Estimates, from a fitted model

# ML-estimated band gap [electron-volts]; ML-estimated Debye temperature θ_D [kelvin]; ML-estimated highest zone-centre phonon frequency [cm⁻¹]
Ba2Fe6H4O13 = 2.1 399 1700
AgLaS4Sn = 1.9 244 340
H3LuO3 = 5.7 392 3800
LiRbTe = 3.0 184 310
Br6Nd4Se3 = 2.7 183 200
ZnZrS0.94Se2.06 = 1.4 236 340
Cs0.02K0.98I [Fm-3m] = 6.0 127 100
Au4Br6CO = 2.2 98.3 1000
CsY0.94Sm0.06P2S6 = 3.2 197 610
Cd0.54Ga0.46Sb0.8Te0.2 = 0.62 206 210
BAs0.02P0.98S4 = 3.2 236 790
GaBi(SbO4)2 = 3.3 436 810
B3CdNaO6 = 4.0 409 1500
ZnMn1.9Ni0.1O4 = 2.1 509 670
Li2SrGeS3.96O0.04 = 3.7 323 480
GdLa3Mg4O10 = 5.6 480 660
Cs3Sb1.5Bi0.5Cl9 = 2.8 149 310
Ge2Na2S8Zn3 = 3.2 273 430
CoCl1.94O0.06 [R-3m] = 3.8 211 390
H4PdC2Cl2 = 3.1 198 3200
InAs0.93Sb0.07 = 0.34 242 220
Zn0.02Mg0.98MoO4 = 4.9 417 980
Mg0.08Fe0.92GeN2 = 1.9 554 780
Na0.9K0.1BiO3 = 2.5 294 630